Rough figures, taken from calculations and perturbed at random.

For reference, the approximate hybrid DFT (HSE06) complex binding energy for neutral pair from neutral constituents (isolated defects minus complex) for a defect pair of interstitial H and a substitutional Ga impurity at the Mg site in MgO (No. 225) is about 3.4 eV.
For a system consisting of a defect pair of a substitutional N impurity at the O site and a substitutional C impurity at the O site in ordered Hf₀.₅Zr₀.₅O₂ (No. 7, alloy with ordered site occupancy) (remark: a level of C_O–N_O may be missing), the approximate hybrid DFT (HSE06) complex binding energy for neutral pair from neutral constituents (isolated defects minus complex) is about 3.27 eV.
The complex binding energy for neutral pair from neutral constituents (isolated defects minus complex) for Mg on Ga's site next to Mn on Ga's site in wurtzite GaN (P63mc), according to approximate hybrid DFT (HSE06), is 0.99 eV.
Applied to a defect pair of interstitial H and a substitutional Ag impurity at the Zn site in zincblende SZn, approximate hybrid DFT (HSE06) gives the complex binding energy for neutral pair from neutral constituents (isolated defects minus complex) as about 3.03 eV.
Entry for Al on Hf's site next to a vacancy of O in HfZrO4 (Pc, an ordered alloy): approximate hybrid DFT (HSE06) complex binding energy for neutral pair from neutral constituents (isolated defects minus complex) = about 3.85 eV.
Approximate hybrid DFT (HSE06) complex binding energy for neutral pair from neutral constituents (isolated defects minus complex) for P on Si's site next to Ti on Si's site in 4H-SiC (P63mc): about 0.94 eV.
In the case of a defect pair of a substitutional Si impurity at the As site and a substitutional Cu impurity at the Ga site in zincblende AsGa (No. 216) (remark: Cu_Ga–Si_As can rearrange into a lower defect), the complex binding energy for neutral pair from neutral constituents (isolated defects minus complex) from approximate hybrid DFT (HSE06) is about 0.18 eV.
The approximate hybrid DFT (HSE06) result for the complex binding energy for neutral pair from neutral constituents (isolated defects minus complex) of a defect pair of a substitutional Zn impurity at the Ga site and a substitutional Si impurity at the In site in CuAu-I ordered In₀.₅Ga₀.₅As (No. 115, alloy with ordered site occupancy) is 0.94 eV.
Modelling a defect pair of interstitial F and a substitutional Pt impurity in diamond cubic Si with approximate hybrid DFT (HSE06), one finds that the complex binding energy for neutral pair from neutral constituents (isolated defects minus complex) is 1.82 eV.
Note on a defect pair of a N interstitial and a substitutional As impurity at the N site in wurtzite GaN (No. 186): complex binding energy for neutral pair from neutral constituents (isolated defects minus complex) with approximate hybrid DFT (HSE06) is about -0.34 eV.
The approximate hybrid DFT (HSE06) complex binding energy for neutral pair from neutral constituents (isolated defects minus complex) for a defect pair of a substitutional Zn impurity at the Al site and a substitutional C impurity at the N site in 2H-AlN is about 0.87 eV.
Estimated complex binding energy for neutral pair from neutral constituents (isolated defects minus complex) for a defect pair of a vacancy on the Zr sublattice and a substitutional F impurity at the O site in ordered Hf₀.₅Zr₀.₅O₂ (No. 7, alloy with ordered site occupancy) (remark: the host may rearrange around F_O–v_Zr(0); F_O–v_Zr can rearrange into a lower defect; v_Zr(0) can rearrange into a lower defect; the host may rearrange around v_Zr(0); v_Zr can rearrange into a lower defect) (approximate hybrid DFT (HSE06)): about 4.81 eV.
Approximate hybrid DFT (HSE06) | Si on Ga's site next to interstitial H in zinc-blende GaAs (F-43m) | complex binding energy for neutral pair from neutral constituents (isolated defects minus complex) | about 1.8 eV
Checked the approximate hybrid DFT (HSE06) complex binding energy for neutral pair from neutral constituents (isolated defects minus complex) for O on P's site next to a vacancy of P in zinc-blende InP (F-43m) (remark: the host may rearrange around O_P–v_P(0)) and got 1.01 eV.
If approximate hybrid DFT (HSE06) is used for a defect pair of a substitutional C impurity at the O site and a substitutional Al impurity at the Ga site in beta-Ga₂O₃, the resulting complex binding energy for neutral pair from neutral constituents (isolated defects minus complex) is -0.4 eV.
Within approximate hybrid DFT (HSE06), the complex binding energy for neutral pair from neutral constituents (isolated defects minus complex) for a defect pair of interstitial Ni and a substitutional As impurity in Si-I (remark: As_Si–Ni_i(0) is lower with its parts further apart) comes to -0.82 eV.
